Task: estimate the ML-r2SCAN and r2SCAN+rVV10 result for Rb₃TaMo₄Se₂S₁₂ (C2/m).
Answer: high-frequency dielectric constant ε∞ 6.1

Q: What does ML-r²SCAN give for ordered Nb₂Al₀.₅Ga₀.₅Pt₃ (Pmmn)?
A: The B0 is 233 GPa.

Task: estimate the ML-r²SCAN result for Li₂BeO₂ (Ibam).
Answer: εs 8

Task: estimate the ML model of a learned potential result for Ge₂₁Sb₁₂Se₄₆S₂₁ glass (at.%).
Answer: density 3.9 g/cc

Q: What does ML-r²SCAN give for Mg₃BeNi₈Ge₄S₁₆ (P1) (temperature: 300)?
A: The directionally averaged lattice thermal conductivity κl at 300 K for a monoisotopic composition (Peierls–Boltzmann equation, r2SCAN) is 4 W m⁻¹ K⁻¹.

Q: What does ML-r2SCAN+rVV10 give for the (001) surface of TlHgCS₃ (Cmce) (from the bulk band edges)?
A: The IP is 5.3 eV.

Task: estimate the ML-r²SCAN result for Al₃Sc deposited on amorphous ZrO₂ (remark: a learned potential made the glass; this method failed a lab check).
Answer: EWF 3.7 eV

Q: What does ML-r2SCAN+U+rVV10 give for the (110) surface of CeTiO4 (I41/a)?
A: The IP is 7.2 eV.